Formula & Theory & Remark & Work of separation [J/m²] \\
\hline
film of MgBe$_2$N$_2$(0001) [P-3m1] on InTaO$_4$(110) [P2/c] & ML-r2SCAN+rVV10 & this method failed a lab check & 1.30 \\
film of PdCoO$_2$(0001) [R-3m] on ZnSe(110) [F-43m] & ML-r2SCAN+rVV10 & this method failed a lab check & 2.39 \\
film of CdTe(110) [F-43m] on Fe$_2$O$_3$(0001) [R-3c] & ML-r2SCAN+rVV10 & this method failed a lab check & 0.61 \\
P42/nmc HfO2(100) on Fm-3m KCl(100) & ML-r2SCAN+rVV10 & this method failed a lab check & 0.58 \\
film of Pt$_2$Si$_3$(0001) [P6$_3$/mmc] on Ir$_2$P(111) [Fm-3m] & ML-r2SCAN+rVV10 & this method failed a lab check & 3.39 \\
film of V$_3$B$_4$(001) [Immm] on NaYS$_2$(10-14) [R-3m], coincidence cell 2 & ML-r2SCAN+rVV10 & this method failed a lab check & 1.55 \\
film of Zn$_2$SnO$_4$(101) [Imma] [spinel (111)] on Cu$_3$TaS$_4$(110) [P-43m] & ML-r2SCAN+rVV10 & this method failed a lab check & 1.21 \\
film of SrV$_2$O$_6$(100) [Pnma] on Ag(110) [Fm-3m], coincidence cell 2 & ML-r2SCAN+rVV10 & this method failed a lab check & 0.71 \\
film of NiGe(001) [Pnma] on Pt$_3$Si(110) [C2/m] & ML-r2SCAN+rVV10 & this method failed a lab check & 3.00 \\
film of AlSb(110) [F-43m] on Ti$_3$AlC(100) [Pm-3m] & ML-r2SCAN+rVV10 & this method failed a lab check & 1.79 \\
film of Ta$_2$Ni(110) [I4/mcm] on AlN(10-10) [P6$_3$mc] & ML-r2SCAN+rVV10 & this method failed a lab check & 3.30 \\
Pnma NdRhO3(100) on P3221 SiO2(10-10) & ML-r2SCAN+rVV10 & this method failed a lab check & 3.24 \\
P63/mmc CuS(0001) on P-6m2 WC(10-11) & ML-r2SCAN+rVV10 & this method failed a lab check & 3.40 \\
film of TiN(100) [Fm-3m] on Pd(100) [Fm-3m] & ML-r2SCAN+rVV10 & this method failed a lab check & 2.67 \\
film of NiSb(0001) [P6$_3$/mmc] on ZnSb(001) [Pbca] & ML-r2SCAN+rVV10 & this method failed a lab check & 2.10 \\
R32 Ga7Te10(01-12) on Fd-3m La2Hf2O7(110) & ML-r2SCAN+rVV10 & this method failed a lab check & 0.58 \\
Fm-3m NbN(100) on Ibam V6Si5(011) & ML-r2SCAN+rVV10 & this method failed a lab check & 2.67 \\
film of Cu(100) [Fm-3m] on NdTe(100) [Fm-3m] & ML-r2SCAN+rVV10 & this method failed a lab check & 1.67 \\
P6/mmm CoSn(10-10) on P42/mnm SnO2(110) & ML-r2SCAN+rVV10 & this method failed a lab check & 1.67 \\
film of WSe$_2$(0001) [P6$_3$/mmc] on BaSb$_2$O$_6$(10-11) [P-31m] & ML-r2SCAN+rVV10 & this method failed a lab check & 0.33 \\
film of LiZnP(110) [F-43m] on LaP(100) [Fm-3m] & ML-r2SCAN+rVV10 & this method failed a lab check & 0.78 \\
Pm-3m CsCl(100) on P4/nmm LaOF(001) & ML-r2SCAN+rVV10 & this method failed a lab check & 0.59 \\
film of SrBiO$_3$(10-1) [P2$_1$/c] on Ti$_2$O(0001) [P-3m1] & ML-r2SCAN+rVV10 & this method failed a lab check & 5.26 \\
film of BaBiO$_3$(10-1) [C2/m] on BaSiN$_2$(010) [Cmce] & ML-r2SCAN+rVV10 & this method failed a lab check & 1.06 \\
Pm-3m FeRh(100) on I4/mmm Cs2HgO2(110), fit 2 & ML-r2SCAN+rVV10 & this method failed a lab check & 1.53 \\
film of ScS(100) [Fm-3m] on Hf$_3$AlN(001) [Cmcm] & ML-r2SCAN+rVV10 & this method failed a lab check & 1.76 \\
film of BaF$_2$(110) [Fm-3m] on InN(0001)A [P6$_3$mc] & ML-r2SCAN+rVV10 & this method failed a lab check & 0.85 \\
P4mm PbTiO3(100) on Fm-3m NiO(100) & ML-r2SCAN+rVV10 & this method failed a lab check & 2.25 \\
film of CaMg$_2$Sb$_2$(0001) [P-3m1] on Mo$_3$B$_2$(100) [P4/mbm] & ML-r2SCAN+rVV10 & this method failed a lab check & 2.50 \\
Fm-3m Al(111) on Fmmm Cs2P3(001) & ML-r2SCAN+rVV10 & this method failed a lab check & 0.30 \\
film of HfSiS(001) [P4/nmm] on Po(110) [Pm-3m] & ML-r2SCAN+rVV10 & this method failed a lab check & 0.35 \\
film of Ti$_3$Al(10-10) [P6$_3$/mmc] on La$_2$O$_3$(110) [Ia-3] & ML-r2SCAN+rVV10 & this method failed a lab check & 2.02 \\